Machine-learning estimates for materials that may not exist.

- Co4SnP3 (P21/m), (100) slab: ML-r2SCAN O adsorption energy (r2SCAN) 0.33 eV
- LaAg5 (P6/mmm), (10-10) slab: ML-r2SCAN H adsorption energy (r2SCAN) -0.78 eV
- Sc5As2Se2 (Cmce), (100) surface: ML-r2SCAN Cl adsorption energy (r2SCAN) -3.04 eV
- MnVIn2Co4 (Fddd), (001) slab: ML-r2SCAN r2SCAN E_ad(H2O) -0.40 eV
- Sr3PdAs4 (Immm), (010) slab: an ML model of the study of adsorption in HSE06+D4 (starting from r²SCAN's structures) HSE06-D4 E_ad of H -0.20 eV
- SmCoAg2 (I4/mmm), (101) slab: ML-RPBE DFT-RPBE adsorption energy E_ads of S -2.49 eV
- YPdGa2 (Cmcm), (101) slab: ML-RPBE DFT-RPBE adsorption energy E_ads of H -0.15 eV
- magnesium difluoride (Pnma), (101) slab: an ML model of the study of adsorption in HSE06 (starting from r²SCAN's structures) CO adsorption energy (HSE06) -0.13 eV
- Th3Pt4 (R-3), (10-11) slab: ML-RPBE DFT-RPBE adsorption energy E_ads of O -2.13 eV
- Cr4Al2O9 (P-3c1), (0001) surface: ML-RPBE DFT-RPBE adsorption energy E_ads of H 0.15 eV
- Ti5Ge5Se4S (P4/n), (001) slab: an ML model of the study of adsorption in HSE06 (starting from r²SCAN's structures) hybrid-DFT (HSE06) adsorption energy for *Cl -0.09 eV
- DyIrSi3 (I4mm), (116) slab: ML-RPBE DFT-RPBE adsorption energy E_ads of H -0.35 eV